Output of a DFT surrogate for real and hypothetical materials:

We ran ML-r2SCAN+rVV10 on CuAu(101) bonded to vanadium carbide (001) (rock salt structure) and found that its spacing is 2.22 Å.